Surrogate-model predictions

monoclinic ZrO$_{2}$, defect pair of a substitutional Ge impurity at the Zr site and interstitial vanadium by ML-predicted HSE06 (remark: shallow levels aren't counted) → E(+2/+1) - E$_{VBM}$ 2.92 eV
monoclinic HfO2, In on Hf's site next to Mn on Hf's site by ML-estimated HSE06 (remark: shallow levels aren't counted) → ε(+2/+1) − E_V 0.24 eV
SiC, Ti_Si–V_Si pair in the -2 charge state, 4H by ML-HSE06 → migration enthalpy 3.94 eV
silicon, B on Si's site next to Ni on Si's site by ML-HSE06 (remark: shallow levels aren't counted) → transition level below conduction band (0/-1) 0.51 eV
α-quartz SiO2, nearest-neighbour configuration of the Te-on-O substitution and the Li_i defect by surrogate HSE06 (remark: shallow levels aren't counted) → +3/+2 transition level relative to the CBM (downward) 7.58 eV